# A fitted model's guesses for materials that may not exist

Crystal; Symmetry; Theory; Conduction-band effective mass [m_e]
Ac5O4Br7; Aea2, #41; ML-r²SCAN; 0.52
C7H8BrCuNO; P-1; ML-r2SCAN+rVV10; 8.3
TlAgTeCl6; P3, #143; ML-r²SCAN; 1.90
Sr4Cd2P21BrCl2; C2/c, #15; ML-r2SCAN+rVV10; 1.00
C5H8N4O3; P2_1, #4; ML-r2SCAN+rVV10; 6.6
MgSrBiSbO6; F-43m, #216; ML-r²SCAN; 0.53
In20H20N2SbO10; P-1, #2; ML-r2SCAN+rVV10; 0.62
Cs10Ca5Zr3Ge2F40; P2/m, #10; ML-r²SCAN; 5.5
RbBr (rubidium bromide); Pm-3m, #221; ML-r2SCAN+rVV10; 0.33
CdSnSCl2; Cmcm, #63; ML-r2SCAN+rVV10; 0.55
Y2Ag3BiS6; C2/m, #12; ML-r²SCAN; 0.53
RbNaCuSi4O10; P-1, #2; ML-r²SCAN; 29